# Properties predicted by machine learning for materials that may not exist (not first-principles results)

1. Mg2ZnO3 (C2/c): ML-r²SCAN birefringence 0.016
2. rhombohedral GaS (gallium(II) sulfide) (R-3m): ML-r2SCAN+rVV10 mean phonon frequency 221 cm-1
3. Mn6As2TeSe3 (C2/m): ML-r2SCAN+rVV10 resistivity times mean free path 38.1 ×10⁻¹⁶ Ω m²
4. monoclinic Ti4CN3 (C2/m): ML-r²SCAN magnetic moment 0.000 μB/atom
5. amorphous Bi-Al-O-N (cation ratio Bi:Al = 86:14, N/(N+O) = 0.22): ML-r2SCAN with HSE06's shift (remark: a learned potential made the glass; this method failed a lab check) refractive index at 633 nm 2.440
6. tetragonal Y4FeGe2Ir12Ru (P4/nmm): ML-r²SCAN absorption of a small sphere in water (700 to 1350 nm) 3.74 μm²/μm³
7. Be3Sn4Pd2Au2 (Pmmm): ML-r²SCAN interband ε2 (1 eV) 40.5
8. cubic Cs4Au3Sn (I-43m), B_{Sn}, in the growth that favours it most: ML-r2SCAN with HSE06 band edges (remark: further charges may be stable) formation energy with Fermi level at valence band top (charge 0) 2.97 eV
9. triclinic C12H10Cl2N2Zn (P-1): ML-r2SCAN+rVV10 universal anisotropy index 5.0
10. Ba2WO3F4 (Cc): ML-r²SCAN hole density of states mass 14.4 m_e
11. tetragonal ordered Mg0.5Cd0.5Te (P-4m2), Sb_{Te}: ML-r2SCAN+rVV10, against HSE06's band edges defect's deepest level, from the nearer band edge 0.91 eV
12. Ti3Ir4Al8 (Fm-3m): ML-r²SCAN elastic constant (C12) 130 GPa
13. tetragonal Pd5AgAl2 (I4/mmm): ML-r²SCAN reflectance (633 nm) 62.3 %
14. monoclinic Ti2Zr2C3 (C2/m): ML-r²SCAN density 5.60 g/cm³
15. orthorhombic NZnGe2 (Cmcm): ML-r²SCAN universal anisotropy index 1.17
16. Sr3Zn2Ga (P4/mmm): ML-r²SCAN states at Fermi level 0.597 per eV per atom
17. tetragonal SrCdZn2S4 (I-42m), at 300 K: ML-r²SCAN lattice thermal conductivity 2.48 W/(m K)
18. GaFe2Si3Pd2 (P31m): ML-r²SCAN reflectance (633 nm) 51.0 %
19. tetragonal ZrPtIn5 (P4/mmm): ML-r²SCAN elastic constant (C33) 129 GPa
20. monoclinic Sr2PdF8 (C2/m): ML-r2SCAN+U predicted least direct gap slope with log volume -0.35 eV
21. monoclinic Ba8S7(S2) (P2_1/c): ML-r²SCAN cohesive energy 4.81 eV/atom
22. tetragonal Ag3Au4Ge (I4/mmm): ML-r²SCAN states at Fermi level with spin-orbit coupling 0.278 per eV per atom
23. GdCu2S4 (C2/c): ML-r2SCAN and HSE06 strongest infrared line 296 cm-1
24. CsPt3Cl3F6 (P-31m): ML-r2SCAN+U and PBEsol+U total infrared intensity 2053 km/mol
25. hexagonal MgNb2In2Au (P-62m): ML-r²SCAN interband ε2 (1.25 eV) 31.6
26. amorphous Mg0.61Si0.23Zr0.16Ox: ML-r2SCAN+rVV10 (remark: a learned potential made the glass) mean bond length 1.974 Å
27. SrV2O6 (C222): ML-HSE reflectance below the gap 0.089
28. tetragonal ZrTi3Nb8TcW3O32 (P4/mmm): ML-r²SCAN reflectance (450 nm) 16.6 %
29. monoclinic Hf3Zr3Ga9Ni6Ir2 (C2): ML-r²SCAN permittivity at 633 nm (ε2) 22.9
30. Mg6NiAg5 (Immm): ML-r²SCAN interband ε2 (1.5 eV) 11.5
31. Ta2Cu2SiSb (Pnma): ML-r²SCAN hydrostatic bulk modulus 163 GPa
32. tetragonal Tl2PtICl3 (I4mm): ML-r2SCAN+rVV10 predicted band gap with spin-orbit coupling 1.21 eV